Machine-learning estimates, not calculations

{"formula": "pentamolybdenum trisilicide (110) [I4/mcm] covered by molybdenum disilicide (001) [I4/mmm]", "xc": "ML-r²SCAN+rVV10", "work of separation [J/m²]": 3.7}